- Ir2Ru2Ge [P4/mbm]: ML-r2SCAN formation energy with spin-orbit coupling -0.01 eV/atom